Machine-learning estimates for possibly hypothetical materials

With ML-r²SCAN, we obtain for RbSmP4O12 (C2/c, #15) a low-frequency dielectric constant of 6.45.
With ML-TASK, we obtain for KAgHfSe3 (C2/m, #12) a predicted energy band gap of 1.50 eV.